Machine-learning estimates, not calculations

The In_{P}-K_{i} associate in InP (indium monophosphide) was studied in surrogate HSE06, where its binding energy of the complex for In_{P}′ + K_{i}^• -> (In_{P}-K_{i})^× (positive = bound) equals 0.48 eV.

The F_{Te}-V_{Zn} associate in ZnTe (zinc telluride) was studied in ML-HSE06 (remark: shallow levels aren't counted), where its (0/1-) charge transition level above the VBM equals 0.2 eV.

The Br_{O}-Fe_{Ti} associate in tetragonal strontium titanium trioxide was studied in estimated HSE06 (remark: shallow levels aren't counted), where its (1+/0) charge transition level above the VBM equals 0.92 eV.

Within surrogate HSE06, the Te_{O}-V_{O} associate in bixbyite diindium trioxide in Ia-3, #206 is found to have a binding energy of the complex for neutral defects (positive = bound) of 0.8 eV.